CsMg2AlZn3TeSe7 (I4mm); ML-r2SCAN+rVV10 and r2SCAN; highest longitudinal piezoelectric coefficient g: 62 mV m/N
ZnSnNP (I212121); ML-r2SCAN; highest longitudinal piezoelectric coefficient g: 13 mV m/N
La2Al4BF21 (Iba2); ML-r2SCAN; highest longitudinal piezoelectric coefficient g: 119 mV m/N
Mg3ZnO4 (I-43m); ML-r2SCAN; highest longitudinal piezoelectric coefficient g: 12 mV m/N
NaFe2O4 (Pm); ML-r2SCAN+U and HSE06; highest longitudinal piezoelectric coefficient g: 44 mV m/N
Hf2ZrSnO8 (R3); ML-r2SCAN; highest longitudinal piezoelectric coefficient g: 18 mV m/N
Ge4B6O13 (I-43m); ML-r2SCAN+U and HSE06; highest longitudinal piezoelectric coefficient g: 35 mV m/N
C16H14K2N6O5 (C2); ML-r2SCAN; highest longitudinal piezoelectric coefficient g: 142 mV m/N